1. HoTi9Cu4Ni7W3 [P4/mmm]: ML-DFT-r2SCAN unscreened intraband plasma energy 2.92 eV
2. ScAuIn2 [I4/mmm]: ML-DFT-r2SCAN unscreened intraband plasma energy 4.81 eV